Estimates, from a fitted model

# ML-estimated Debye temperature [kelvin]
Co2MgP2 | 465
Ga4Nb5B4 | 516
Ta3.49Nb1.51Si3 | 416
Bi1.94Yb0.06S3 | 193
monoclinic Sm2Ni2Fe (P2_1/m) | 214
Sb4Ir | 258
Al0.4Sb1.6Te0.3 | 206
P63/mmc Cu9EuIn2 | 263
cubic PbZn (Pm-3m) | 114
La3Ni2B2N2.5C0.4 | 326
YAgSe2 | 215
Ir4Ni2CaO9 | 348
orthorhombic Ru3Si7 (Cmcm) | 591
Y41Mo8 | 235
Ir2V4O | 375
hexagonal SrPGe (P6/mmm) | 297